Rough figures, taken from calculations and perturbed at random

- ZrN, Sn on Zr moving with a neighbouring V_Zr, rock-salt: approximate r2SCAN activation energy for migration (in all three dimensions) 3.42 eV
- ZrO2, mobile interstitial K [+1], monoclinic: approximate r2SCAN long-range migration barrier (along [0 1 0]) 2.54 eV
- silicon, S_Si-V_Si pair: approximate HSE06 (remark: the host may rearrange around v_Si(-2)) binding energy at E_F = the conduction band's bottom 2.49 eV
- SiGe, ordered as zinc blende (the real alloy is random), Si vacancy paired with substitutional As on the Si site at nearest-neighbour distance: approximate HSE06 (remark: As_Si–v_Si(+1) can rearrange into a lower defect) binding energy (positive if they attract) (As_Si(+1) + v_Si(0) → As_Si–v_Si(+1)) 0.2 eV
- bixbyite In2O3, Al on In's site next to Mg on In's site: approximate HSE06 (remark: the host may rearrange around Al_In–Mg_In(+1)) binding energy (positive if they attract) (Al_In(+1) + Mg_In(0) → Al_In–Mg_In(+1)) 0.2 eV
- α-Al2O3, La replacing an Al atom next to interstitial O: approximate HSE06 binding energy (attraction positive) for La_Al(0) + O_i(+1) → La_Al–O_i(+1) 1.23 eV
- cubic diamond (C), nearest-neighbour pair of Al on the C sublattice and Be at a site normally held by C: approximate HSE06 +1/0 thermodynamic level (from VBM) 0.58 eV
- quartz-type GeO2, interstitial Ar in charge state 0: approximate r2SCAN kinetic barrier to long-range diffusion (along [0 0 1]) 0.5 eV
- zinc-blende GaP, N at a site normally held by P and N on the P sublattice on neighbouring sites: approximate HSE06 0/-1 transition level relative to the CBM (downward) 0.01 eV
- baddeleyite-type HfO2, C at an O site next to C in place of one O atom: approximate HSE06 (remark: a level of C_O–C_O may be missing) binding energy (positive if they attract) (between neutral defects) 4.65 eV
- rutile SnO2 (P42/mnm), F on O's site next to a vacancy of Sn: approximate HSE06 (remark: the host may rearrange around F_O–v_Sn(+1); F_O–v_Sn can rearrange into a lower defect; v_Sn(0) can rearrange into a lower defect; the host may rearrange around v_Sn(0); v_Sn can rearrange into a lower defect) binding energy for E_F pinned at mid-gap 1.39 eV
- GaAs, Ga-site Sn with an adjacent Ga vacancy with charge -2, zinc-blende: approximate r2SCAN diffusion barrier (in all three dimensions) 2.35 eV
- monoclinic Ga2O3, substitutional Ti on the Ga sublattice next to a vacancy on the Ga site: approximate HSE06 (remark: v_Ga can rearrange into a lower defect) binding energy in the neutral charge state 2.72 eV
- 3C-SiC (F-43m), N on C's site next to P on Si's site: approximate HSE06 binding energy (attraction positive) for N_C(+1) + P_Si(+1) → N_C–P_Si(+2) -0.89 eV
- cubic Sc2O3 (Ia-3), nearest-neighbour configuration of F substituting for O and substitutional N on the O site: approximate HSE06 binding energy of the pair in charge state +3 -0.29 eV
- wurtzite GaN, +2 state of Mo_int, unpaired electrons: 2: approximate HSE06 migration barrier (within the (0 0 1) plane) 1.72 eV
- SrTiO3 (I4/mcm), migration of interstitial F, tetragonal, charge -1: approximate HSE06 migration barrier (within the (1 1 0) plane) 1.02 eV
- TaC, Zr_Ta + V_Ta complex, rock-salt: approximate r2SCAN migration barrier (in all three dimensions) 5.32 eV
- quartz (SiO2) (P3221), O vacancy as a nearest neighbour of a vacancy on the O sublattice: approximate HSE06 E_B (neutral) -0.01 eV
- bulk 2H-MoS2, substitutional O on the S site and substitutional Ti on the Mo site side by side: approximate HSE06 energy of the -1/-2 transition above the valence band top 0.36 eV
- cubic BN, O interstitial in the 0 charge state: approximate HSE06 migration enthalpy (in all three dimensions) 2.94 eV
- bulk 2H-WSe2, Cl_Se with a neighbouring V_Se with charge +1: approximate HSE06 rate-limiting migration barrier (within the (0 0 1) plane) 3.19 eV
- cubic Y2O3, empty O lattice site and a vacancy on the O sublattice side by side: approximate HSE06 energy of the 0/-1 transition above the valence band top 5.11 eV
- CdTe (F-43m), migration of interstitial copper, zinc-blende, charge +1: approximate r2SCAN hopping barrier for long-range diffusion (in all three dimensions) 0.15 eV